Estimated by a model fitted to DFT

compound  theory  ideal work of separation (W_sep) [J/m^2]
tetragonal Ta2Ni (110) grown on α-Ga (001)  ML-predicted r²SCAN+rVV10  3.71